ML estimates:

When amorphous Ge41Sb30Te29 is calculated with ML-DFT-HSE06 (remark: a learned potential made the glass), the estimated gap without tail states is 1.21 eV.
When amorphous TiO2–GeO2–La2O3 (46.7 mol% TiO2, 44.6 mol% GeO2, 8.7 mol% La2O3) is calculated with ML-DFT-HSE06 (remark: a learned potential made the glass), the estimated gap with tail states is 4.49 eV.
When the (010) facet of Cs2Hg2CdTe3S (space group C2/m) is calculated with ML-r2SCAN+rVV10, the ionization energy is 4.79 eV.
We ran ML-DFT-HSE06 on the (31-1) surface of Ca2Rh3O8 (space group C2/m) (from the bulk band edges) and found that its ionization energy is 6.12 eV.
We ran ML-DFT-r2SCAN on Li3CuF6 (space group R-3) and found that its estimated band gap is 2.20 eV.
When Ni2In3 in contact with β-Ga2O3 (010) is calculated with ML-r2SCAN with HSE06 band edges (remark: this method failed a lab check), the electron barrier is 0.92 eV.
We ran ML-DFT-r2SCAN on the (01-12) facet of CaHfO (space group P3m1) and found that its work function is 2.87 eV.
We ran ML-r2SCAN+rVV10 on W9H6Sb6 (space group R-3) and found that its bulk modulus is 78 GPa.
When amorphous SiO2/HfO2 with an oxide layer of 50% Be and 50% Ga is calculated with ML-DFT-r2SCAN (remark: a learned potential made the glass; this method failed a lab check; the HfO2 is largely crystalline), the threshold shift is 0.127 V.
We ran ML-DFT-r2SCAN on dimolybdenum nitride in contact with zinc oxide (000-1) and found that its interface energy is 0.17 J/m².
We ran ML-PBEsol+SOC on Sr3Al4Cu6Sn9Pd11 (space group Cmcm) and found that its phonon-limited resistivity at 300 K is 28.1 μΩ cm.
When the (101) surface of Ag5In2Sn (space group I4/mmm) is calculated with ML-DFT-r2SCAN, the work function is 4.30 eV.